Estimated by a model fitted to DFT

| Formula | Functional | Separation work [J m⁻²] |
|---|---|---|
| film of TaN(10-11) [P-62m] on bcc K(110) | surrogate r2SCAN+rVV10 | 1.06 |
| Fm-3m Ca(111) on Pnma NiSi(001) | surrogate r2SCAN+rVV10 | 2.36 |